Estimates for ideal, clean interfaces

corundum-structured Ga₂O₃(112̄0)/Pt(111) interface by surrogate r2SCAN+rVV10 (remark: this method failed a lab check: a work of adhesion's change between two substrates) => work of separation 1.59 J m-2
Hf₅Si₃(101̄0) (P6₃/mcm)/YGe(111) (Cmcm) stack by surrogate r2SCAN+rVV10 => work of separation 2.42 J m-2
TiAl₃(101) (I4/mmm)/FeAl₆(111) (Cmcm) stack by surrogate r2SCAN+rVV10 => work of separation 2.93 J m-2
W₅Si₃(101)/TiN(001) interface by surrogate r2SCAN+rVV10 (remark: this method has passed no lab check, and failed one on pairs that react) => work of separation 2.85 J m-2